compound, functional, remark, Schottky barrier to the conduction band [eV]
IrSn/cadmium sulfide (10-10), ML-r2SCAN with HSE06 band edges, this method failed a lab check, 0.34